Compound & Space group & System & Method & Remark & Result \\
\hline
Ba₄Bi₂O & #107 & Cd-for-O substitution & ML-hybrid DFT (HSE06) & further charges may be stable & acceptor level (0/1-) above Ev 0.89 eV \\
Pd4AuZn3 & P4/mmm & - & ML-DFT (r2SCAN) & - & free-carrier plasma frequency 6.03 eV \\
Mg₂Ho₃Ir₄Ge₄Au₆ & #127 & - & ML-DFT (r2SCAN) & - & incompressibility 137 GPa \\
amorphous Y46Si42Al12 oxide & - & - & ML-r2SCAN+rVV10 & a learned potential made the glass & density (d) 3.88 g cm⁻³ \\
orthorhombic palladium diselenide (001) grown on orthorhombic AlInN₂(100) [wurtzite (11-20)], fit 2 & - & - & ML-r2SCAN+rVV10 & this method failed a lab check & W_sep 0.75 J m⁻² \\
Y₂Cu₅Si₂Sn₃Pd₆ & #225 & - & ML-DFT (PBEsol) & - & estimated VBM–CBM gap 0.00 eV \\
non-crystalline tantalum yttrium titanium oxynitride (Y/(Ta+Y+Ti) = 0.36, Ti/(Ta+Y+Ti) = 0.22, N/(N+O) = 0.24) & - & - & ML-DFT (r2SCAN) & a learned potential made the glass & energy of formation -2.66 eV per atom \\
K₃Ge₄Se & #62 & - & ML-r2SCAN+rVV10 & - & formation energy from the elements -0.50 eV per atom \\
AgNiF₃ & #148 & - & ML-DFT (r2SCAN) & without LO-TO splitting & ω_max(Γ) 443 1/cm \\
CoPb/a-ZrO₂ interface & - & - & ML-DFT (r2SCAN) & a learned potential made the glass; this method failed a lab check & effective work function 4.22 eV \\
Cu₃Au(111) bonded to beryllium oxide (11−20) & - & - & ML-r2SCAN+rVV10 & this method failed a lab check & W_sep 0.61 J m⁻² \\
tetragonal Hf₃Si₂(100) grown on monoclinic titanium monoxide (001) & - & - & ML-r2SCAN+rVV10 & this method failed a lab check & W_sep 2.80 J m⁻² \\